tetragonal Nb$_{6}$AgSn (I4/mmm) by ML-r2SCAN → ħω_p 3.76 eV